# Values estimated by a neural network for possibly hypothetical materials (not first-principles results)

SrSb2O6 in Pmn21 by ML-r2SCAN+U and HSE06 => piezoelectric voltage constant g33 maximized over crystal orientation 26 mV m/N
Te2S in P21 by ML-r2SCAN+rVV10 and r2SCAN => piezoelectric voltage constant g33 maximized over crystal orientation 267 mV m/N
Ge3Cu3As2S8 in P1 by ML-r2SCAN meta-GGA => piezoelectric voltage constant g33 maximized over crystal orientation 32 mV m/N
ZnCrTi(PO4)3 in R3c by ML-r2SCAN+U and HSE06 => piezoelectric voltage constant g33 maximized over crystal orientation 9 mV m/N